Provenance: each value below was estimated by a machine-learned model emulating the named method, and none was calculated or measured. Some random noise has been added.

Surrogate r2SCAN | the C_Si substitutional defect located at the Si(110)/PdSn3 boundary (remark: an idealized interface) | bulk-to-interface transfer energy (dopant energy at the best interface site minus that in the semiconductor) | -0.1 eV
The segregation energy (minimum dopant energy over interface sites minus its energy within the semiconductor) that surrogate r2SCAN assigns to the Mg_Si substitutional defect at the ZrMo2/Si(110) interface (remark: an idealized interface) is -3.1 eV.
System: monoclinic HfO2 containing the Bi_Hf substitutional defect and an interstitial Mn atom as nearest neighbours; functional: surrogate HSE06; binding energy (energy released when two neutral defects form a neutral pair): 1.78 eV.
For the interface between Au(111) and baryte-type BaSO4(100) containing C at a dose of 3.5e14 cm^-2 (remark: this method failed a lab check: a work of adhesion's change between two substrates), the relaxed film-substrate work of separation at the surrogate r2SCAN+rVV10 level of theory is 0.40 J/m².
Q: What is the surrogate HSE06 binding energy for the 1NN complex of F occupying one O site with Si on the O sublattice in monoclinic HfO2 (remark: all defects neutral)? A: 1.5 eV.
If you need the segregation energy (final minus initial energy as the dopant leaves the semiconductor interior for the best interface site) for the Se-on-Si substitution located at the Si(111)/YGe boundary (remark: an idealized interface), surrogate r2SCAN gives about -2.5 eV.
The surrogate HSE06 functional places the binding energy (separated minus paired, all defects neutral) for a complex of As at a site normally held by Si and Sb occupying one Si site at nearest-neighbour separation in SiGe at 0.3 eV.
In surrogate HSE06, the total neutral-cluster binding energy associated with the vacancy-dopant cluster Te3BiV in Si (Fd-3m) is 10.1 eV.
Using surrogate r2SCAN, we find that the segregation energy (minimum dopant energy over interface sites minus its energy within the semiconductor) for substitutional N on the Ge site at the plane of contact between Zr2Rh and Ge(111) (remark: an idealized interface) is -3.06 eV.
[surrogate HSE06] The defect binding energy (pair and separate parts all uncharged, positive means bound) for the 1NN complex of an extra S atom between lattice sites with substitutional Sc on the Si site in SiGe (F-43m) is 1.8 eV.
The predicted segregation energy (energy change on moving the dopant from inside the semiconductor to its most stable interface site) for substitutional Mg in the interfacial region of NiAs2/Si(001) (remark: an idealized interface), using surrogate r2SCAN, is -2.5 eV.
This section concerns Pb(001) deposited over 11.9 N atoms per square nanometre on tugarinovite-type WO2(111) (remark: this method has passed no lab check, and failed one on pairs that react), whose relaxed separation energy per unit area in surrogate r2SCAN+rVV10 is 0.5 J/m2.
Applied to Cr(110) deposited over 5.2e14 S atoms per square centimetre on rock salt-type NbN(001) (remark: not checked against measurements), surrogate r2SCAN gives the work of adhesion (energy per area to part the interface into relaxed surfaces, leaving the impurity where the energy is lower) as 0.54 J/m2.
For reference, the surrogate r2SCAN relaxed interfacial work of separation for TiN(001) on molybdenum disilicide-type MoSi2(001) with a sheet density of 4.9e14 C atoms per cm² between them (remark: not checked against measurements) is 1.2 J/m².
With exchange and correlation described by surrogate r2SCAN, the segregation energy (dopant energy at the best interface site minus that inside the semiconductor) for the B interstitial at an interface site in the Pd3Sn (relaxed from COD 9004160)/SiGe(001) stack (remark: an idealized interface) is about -2.3 eV.
Next is an interstitial Fe atom added to a vacancy with four Mg on neighbouring lattice sites in silicon (remark: all defects neutral), where surrogate HSE06 puts the binding energy of the added interstitial at about 2.7 eV.
Surrogate r2SCAN+rVV10 work of separation after relaxation for W(110) on orthorhombic perovskite-type LaScO3(100) with an amount of Cl equivalent to 0.92 ML where the two meet (remark: this method failed a lab check: a work of adhesion's change between two substrates): 0.9 J/m².
The pair stabilization energy (energy saved by combining two neutral defects into a neutral complex) that surrogate HSE06 assigns to a complex of the In_Si substitutional defect and interstitial C at nearest-neighbour separation in SiGe, ordered as zinc blende (the real alloy is random) is 0.71 eV.
